Estimated by a model fitted to DFT

estimated r2SCAN+rVV10 run on SrZrN2(10-14) with a Co2MnSi(110) overlayer (remark: this method failed a lab check: work of separation) finished: ideal work of separation (W_sep) = 1.4 J/m2
estimated r2SCAN+rVV10 run on potassium selenide (110) with a LiRhO2(0001) overlayer finished: ideal work of separation (W_sep) = 1 J/m2
estimated r2SCAN+rVV10 run on TaNi2(001) with a SRO(100) overlayer finished: ideal work of separation (W_sep) = 2.9 J/m2
estimated r2SCAN+rVV10 run on Ti5Al2C3(0001) with a NiMnSb(111) overlayer finished: ideal work of separation (W_sep) = 3.4 J/m2
estimated r2SCAN+rVV10 run on scandium tantalate (110) with a niobium-tin(100) overlayer (remark: this method failed a lab check: work of separation) finished: ideal work of separation (W_sep) = 1.5 J/m2
estimated r2SCAN+rVV10 run on CuMnAs(100) with a bcc tungsten(100) overlayer finished: ideal work of separation (W_sep) = 3.9 J/m2
estimated r2SCAN+rVV10 run on Pnma ZrPtGe(100) on Fd-3m ZrW2(110) finished: ideal work of separation (W_sep) = 4.2 J/m2
estimated r2SCAN+rVV10 run on I4/mmm Gd2BiO2(001) on P4/mbm Mo3B2(100) finished: ideal work of separation (W_sep) = 3.2 J/m2